Estimates for ideal, clean interfaces

ML-r²SCAN+rVV10 predicts that the CdO (100)/K2PdCl4 (001) interface has a work of separation of 0.24 J/m².
ML-r²SCAN+rVV10 gives I41md NbAs(001) on R-3m BaTiF6(10-10) (remark: this method failed a lab check: work of separation) a work of separation of 0.88 J/m².